Machine-learning estimates, not calculations

We ran estimated r2SCAN+rVV10 on β-Co(110) with a cubic LaPb3(111) overlayer and found that its separation work is 2.62 J/m2.
When Im-3m Na(100) on Im-3m Ta(110) is calculated with estimated r2SCAN+rVV10, the separation work is 1.2 J/m2.
When P43212 Cu2S(101) on P4/nmm LaCuOS(001) is calculated with estimated r2SCAN+rVV10, the separation work is 1.25 J/m2.
We ran estimated r2SCAN+rVV10 on cubic Ge(111) with a cubic LuPd(100) overlayer (remark: this method failed a lab check: work of separation) and found that its separation work is 2.91 J/m2.
When R-3m PdCoO2(0001) on Pm-3n W(110) is calculated with estimated r2SCAN+rVV10, the separation work is 5.89 J/m2.
When hexagonal NbSe2(0001) with an orthorhombic Pt2Ge3(100) overlayer is calculated with estimated r2SCAN+rVV10, the separation work is 1.69 J/m2.
When the Y(0001)/NiGe(111) (MnP type) interface is calculated with estimated r2SCAN+rVV10 (remark: this method has passed no lab check, and failed one on pairs that react), the ideal work of separation (W_sep) is 3.14 J/m2.
When P4mm BaTiO3(100) on P-3m1 BaMg2Bi2(0001) is calculated with estimated r2SCAN+rVV10, the separation work is 1.33 J/m2.
When I-43d Y2C3(100) on Fm-3m KF(100) is calculated with estimated r2SCAN+rVV10 (remark: this method failed a lab check: work of separation), the separation work is 0.62 J/m2.
We ran estimated r2SCAN+rVV10 on cubic Tl2PtCl6(110) with a rhombohedral AlF3(10-14) overlayer and found that its separation work is 0.56 J/m2.
We ran estimated r2SCAN+rVV10 on orthorhombic Sr2SnS4(010) with a GaSe(0001) (P63/mmc) overlayer and found that its separation work is 0.25 J/m2.
When half-Heusler YPtSb(110) with an antifluorite Ir2P(100) overlayer is calculated with estimated r2SCAN+rVV10 (remark: this method failed a lab check: work of separation), the separation work is 3.28 J/m2.
We ran estimated r2SCAN+rVV10 on P4/mmm TiAl(110) on Cmcm BaPd(010) and found that its separation work is 1.03 J/m2.
When CsCl-type PrMg(100) with a hexagonal LiPd(10-11) overlayer is calculated with estimated r2SCAN+rVV10, the separation work is 2.03 J/m2.
When orthorhombic Zr2Se(100) with a face-centered cubic Pt(111) overlayer is calculated with estimated r2SCAN+rVV10, the separation work is 3.53 J/m2.
When P-3m1 Ba5Nb4O15(0001) on Pmc21 ScAlN2(100) [wurtzite (11-20)] is calculated with estimated r2SCAN+rVV10, the separation work is 1.08 J/m2.